Estimates, from a fitted model

RbSb(PSe3)2 is associated with an ML-estimated highest phonon frequency of 51.1 meV.

Inset: CsLi2; ML-estimated compression modulus = 4.99 gigapascals.

Bear in mind that O0.6S0.4 has an ML-estimated static dielectric constant of 4.3.

Similarly, the ML-estimated energy gap of Cd0.35Zn0.65O is 2.54 eV.

The ML-estimated minimum direct gap of Ge0.99Ga0.01 (room temperature) is 0.96 eV.

# ML-estimated volume per atom V₀ of ScPdF: 14.97 Å³

RuPtSb6 -> ML-estimated lattice thermal conductivity κ_L: 1.47 W/(m K)

Update: cubic PbIn2Ce (Pm-3m) ML-estimated lattice constant a is 0.4116 nm.